At the ML-r2SCAN+rVV10 with HSE06 band edges level, the 1L-MoS2/TiS2 interface (remark: this method failed a lab check) shows a barrier height ΦBn of 1.61 eV.

At the ML-r2SCAN+rVV10 with HSE06 band edges level, the 1L-WSi2N4/Ag(111) interface (remark: this method failed a lab check) shows a barrier height ΦBn of 0.67 eV.

According to ML-r²SCAN, a neutral Sr vacancy in SrYNi10 (Pmmm) (Sr-rich) has a ΔEf of 3.25 eV.

According to ML-r2SCAN+U+rVV10, a (1 1 -2)-oriented surface of monoclinic BaYNiO4 (P2_1/c) has an ionization potential (IP) of 5.15 eV.

At the ML-r²SCAN level, crystalline Ir3Tc on amorphous HfSiO4 (remark: a learned potential made the glass) shows an unrelaxed work of adhesion of 1.03 J m-2.

At the ML-r2SCAN with HSE06 band edges level, fluorine at the oxygen position (FO) in orthorhombic Y3ScO6 (Cmc2_1) (remark: further charges may be stable) shows a trap level Et − Ev (0/+) of 4.66 eV.

At the ML-r2SCAN+rVV10 with HSE06 band edges level, the Na(110)–Li2O(111) interface shows a barrier height ΦBn of 3.81 eV.

According to ML-HSE06 + spin-orbit coupling, the GaSb0.0625As0.9375–GaSb0.3125As0.6875 heterointerface grown on In0.125Al0.875As(001) (remark: this method failed a lab check) has a valence band offset ΔEv (positive if lower in the second layer) of -0.29 eV.

At the ML-r2SCAN+rVV10 level, K6MoAs4 (P1) shows an effective mass of electrons of 2.8 m₀.

At the ML-r2SCAN and r2SCAN+rVV10 level, Cs3Rb2Na5Te5 (P3m1) shows an εs of 7.4.

According to ML-r²SCAN, a-Ga0.59Mg0.32Al0.09O1.34 (remark: a learned potential made the glass) has an energy of formation (E_form) of -2.49 eV per atom.

At the ML-r2SCAN+rVV10 level, a-Si0.64Pb0.22Ge0.14O1.78 (remark: a learned potential made the glass) shows a mass per unit volume of 3.87 g/cm3.

At the ML-r2SCAN+rVV10 level, the Cu(111)–Ni2Si(210) interface (remark: this method failed a lab check) shows a work of interfacial separation per unit area of 3.44 J m-2.

According to ML-HSE, monoclinic Ti9Tl6H35Se3S2 (Pm) has an estimated VBM–CBM gap of 0.84 eV.

At the ML-r2SCAN with HSE06 band edges level, hydrogen in an interstitial position (H_i) in orthorhombic dicalcium stannide (remark: further charges may be stable) shows a trap level Et − Ev (-/0) of 0.03 eV.

At the ML-r2SCAN+rVV10 level, orthorhombic Li2MgZnP2 (Ibam) shows a mh* of 0.57 m₀.

At the ML-r2SCAN+rVV10 level, tetragonal Hf3Mg2Ag10S6 (P-4m2) shows a compression modulus of 86 GPa.

At the ML-r2SCAN+rVV10 with HSE06 band edges level, Ta2O5(100) with a CaO(100) overlayer shows a valence band offset ΔEv (positive if lower in the substrate) of 1.02 eV.

At the ML-r²SCAN level, trigonal AcHf4Ge3N2 (P3m1) shows an enthalpy of formation of -1.11 eV per atom.

At the ML-r2SCAN+D3 level, a-Si0.12As0.03S0.85 (remark: a learned potential made the glass) shows an estimated electronic gap not counting tail states of 2.58 eV.

According to ML-r2SCAN+U, orthorhombic FrNiVF6 (Pmma) has a compression modulus of 58 GPa.

At the ML-r2SCAN+rVV10 with HSE06 band edges level, Bi2Sn2O7(110) with a LaCrO3(001) overlayer shows a valence band offset ΔEv (positive if lower in the substrate) of 0.59 eV.

According to ML-r²SCAN, CdInGe (P-62m) has a Drude plasma frequency of 6.08 eV.

At the ML-r²SCAN level, Co2Si on Si(110), with segregated B shows a specific interfacial energy of 0.68 J m-2.

According to ML-r²SCAN, GeTiO4 (P3121) (at 300 K) has a lattice contribution to thermal conductivity in the isotopically pure limit of 3.18 W/m-K.

At the ML-r2SCAN with hybrid band edges level, a-Mo0.7Ge0.3O2/GaN (remark: a learned potential made the glass; this method failed a lab check) shows a conduction band offset (insulator minus the semiconductor) of 0.85 eV.

At the ML-r²SCAN level, Sn-doped Co at 750 K shows a free energy of solute segregation to grain boundaries of -0.64 eV.

At the ML-r2SCAN+rVV10 level, monoclinic Mg2Sn2AsP3 (C2) shows a κL (avg., isotopically pure, 300 K, r2SCAN-BTE) of 15.3 W/m-K.

At the ML-r²SCAN level, a-Zn0.68Mg0.13Al0.11Ga0.08O1.09 (remark: a learned potential made the glass) shows a dielectric constant κ (static) of 11.2.

According to ML-r²SCAN, Y9Mg5Al6Sn2Ru2 (P4/mmm) has an enthalpy of formation of -0.50 eV per atom.

At the ML-HSE06+D3 level, monoclinic In7Sb24AlTe48 (Cm) shows an enthalpy of formation of -0.16 eV per atom.

At the ML-r2SCAN+rVV10 with HSE06 band edges level, the 1L-WSi2N4/Zn(0001) interface (remark: this method failed a lab check) shows a barrier height ΦBn of 0.96 eV.